Machine-learning estimates, not calculations

o-hafnia in Pca21, no. 29, Lu–Lu complex (LuHf–LuHf) by ML-hybrid DFT (HSE06) → binding energy (positive if they attract) (Fermi level at mid-gap) -0.15 eV